Q: What does ML-HSE06 + SOC give for In0.375Al0.4375Ga0.1875As/InAs0.6875P0.3125 on GaP0.375Sb0.625(001) (remark: this method failed a lab check)?
A: The conduction-band edge of InAs0.6875P0.3125 above that of In0.375Al0.4375Ga0.1875As is -0.50 eV.